ML estimates for real and hypothetical materials (not first-principles results):

According to ML-r2SCAN+rVV10, amorphous Hf75Al21Nb4 oxide (remark: a learned potential made the glass) has an avg. CN of cations of 6.08.
At the ML-r2SCAN+rVV10 level, a-Ge<sub>0.57</sub>In<sub>0.43</sub>O<sub>1.785</sub> (remark: a learned potential made the glass) shows an avg. CN of cations of 4.99.
According to ML-r2SCAN+rVV10, a-Hf<sub>0.7</sub>Si<sub>0.3</sub>O<sub>2</sub> (remark: a learned potential made the glass) has an avg. CN of cations of 5.57.
At the ML-r2SCAN+rVV10 level, a-Ti<sub>0.41</sub>Hf<sub>0.25</sub>La<sub>0.25</sub>Si<sub>0.09</sub>O<sub>1.875</sub> (remark: a learned potential made the glass) shows an avg. CN of cations of 6.10.
According to ML-r2SCAN+rVV10, amorphous Zr52Na48 oxide (remark: a learned potential made the glass) has an avg. CN of cations of 5.76.
According to ML-r2SCAN+rVV10, a-Si<sub>0.73</sub>B<sub>0.21</sub>Li<sub>0.06</sub>O<sub>1.805</sub> (remark: a learned potential made the glass) has an avg. CN of cations of 3.77.
At the ML-r2SCAN+rVV10 level, a-Ta<sub>0.54</sub>Al<sub>0.2</sub>Ba<sub>0.15</sub>Zr<sub>0.11</sub>O<sub>2.02</sub> (remark: a learned potential made the glass) shows an avg. CN of cations of 5.95.
According to ML-r2SCAN+rVV10, amorphous titanium scandium hafnium oxynitride (Sc/(Ti+Sc+Hf) = 0.35, Hf/(Ti+Sc+Hf) = 0.14, N/(N+O) = 0.26) (remark: a learned potential made the glass) has an avg. CN of cations of 5.66.
According to ML-r2SCAN+rVV10, a-Si<sub>0.47</sub>Al<sub>0.32</sub>W<sub>0.21</sub>O<sub>2.05</sub> (remark: a learned potential made the glass) has an avg. CN of cations of 4.25.
According to ML-r2SCAN+rVV10, amorphous Zn87W10Si3 oxide (remark: a learned potential made the glass) has an avg. CN of cations of 4.30.
At the ML-r2SCAN+rVV10 level, amorphous hafnium aluminum silicon oxynitride (Al/(Hf+Al+Si) = 0.39, Si/(Hf+Al+Si) = 0.18, N/(N+O) = 0.2) (remark: a learned potential made the glass) shows an avg. CN of cations of 5.10.
At the ML-r2SCAN+rVV10 level, melt-quenched amorphous Si0.69Zn0.16Al0.11Ti0.04O1.78 (remark: a learned potential made the glass) shows an avg. CN of cations of 4.02.
According to ML-r2SCAN+rVV10, amorphous Co62In25Mg13 oxide (remark: a learned potential made the glass) has an avg. CN of cations of 4.98.
According to ML-r2SCAN+rVV10, amorphous Ba38Al31B31 oxynitride with 53% N (remark: a learned potential made the glass) has an avg. CN of cations of 4.76.
At the ML-r2SCAN+rVV10 level, amorphous Al59Co41 oxide (remark: a learned potential made the glass) shows an avg. CN of cations of 4.66.
According to ML-r2SCAN+rVV10, amorphous La51Hf40Fe9 oxide (remark: a learned potential made the glass) has an avg. CN of cations of 6.43.
At the ML-r2SCAN+rVV10 level, amorphous Ta60Hf40 oxide (remark: a learned potential made the glass) shows an avg. CN of cations of 5.98.
At the ML-r2SCAN+rVV10 level, a-Si<sub>0.67</sub>Nb<sub>0.33</sub>O<sub>2.165</sub> (remark: a learned potential made the glass) shows an avg. CN of cations of 4.37.
At the ML-r2SCAN+rVV10 level, a-Zr<sub>0.51</sub>Al<sub>0.31</sub>Sc<sub>0.18</sub>O<sub>1.755</sub> (remark: a learned potential made the glass) shows an avg. CN of cations of 5.85.
At the ML-r2SCAN+rVV10 level, melt-quenched amorphous Sn0.47La0.41Ga0.12O1.73 (remark: a learned potential made the glass) shows an avg. CN of cations of 6.06.
At the ML-r2SCAN+rVV10 level, a-In<sub>0.73</sub>Ge<sub>0.14</sub>W<sub>0.13</sub>O<sub>1.765</sub> (remark: a learned potential made the glass) shows an avg. CN of cations of 5.48.
At the ML-r2SCAN+rVV10 level, amorphous Co52Si48 oxide (remark: a learned potential made the glass) shows an avg. CN of cations of 4.23.
According to ML-r2SCAN+rVV10, a-Hf<sub>0.5</sub>Te<sub>0.27</sub>Ti<sub>0.23</sub>O<sub>2</sub> (remark: a learned potential made the glass) has an avg. CN of cations of 5.55.
At the ML-r2SCAN+rVV10 level, a-Si<sub>0.64</sub>Ti<sub>0.27</sub>Al<sub>0.09</sub>O<sub>1.955</sub> (remark: a learned potential made the glass) shows an avg. CN of cations of 4.19.
At the ML-r2SCAN+rVV10 level, amorphous zirconium aluminum boron oxynitride (Al/(Zr+Al+B) = 0.21, B/(Zr+Al+B) = 0.19, N/(N+O) = 0.32) (remark: a learned potential made the glass) shows an avg. CN of cations of 5.26.
According to ML-r2SCAN+rVV10, amorphous silicon strontium oxynitride (Sr/(Si+Sr) = 0.16, N/(N+O) = 0.44) (remark: a learned potential made the glass) has an avg. CN of cations of 4.45.
According to ML-r2SCAN+rVV10, amorphous Ge43Hf32Zr12Ca13 oxide (remark: a learned potential made the glass) has an avg. CN of cations of 5.48.
At the ML-r2SCAN+rVV10 level, a-Al<sub>0.81</sub>Ti<sub>0.1</sub>Si<sub>0.09</sub>O<sub>1.59</sub> (remark: a learned potential made the glass) shows an avg. CN of cations of 4.66.
At the ML-r2SCAN+rVV10 level, amorphous Al38B35Y27 oxynitride with 50% N (remark: a learned potential made the glass) shows an avg. CN of cations of 4.30.
At the ML-r2SCAN+rVV10 level, amorphous In39La25Hf21Sn15 oxide (remark: a learned potential made the glass) shows an avg. CN of cations of 6.04.
At the ML-r2SCAN+rVV10 level, amorphous Zr46Y25La23Cu6 oxide (remark: a learned potential made the glass) shows an avg. CN of cations of 6.40.
According to ML-r2SCAN+rVV10, amorphous hafnium silicon zirconium oxynitride (Si/(Hf+Si+Zr) = 0.21, Zr/(Hf+Si+Zr) = 0.16, N/(N+O) = 0.29) (remark: a learned potential made the glass) has an avg. CN of cations of 5.68.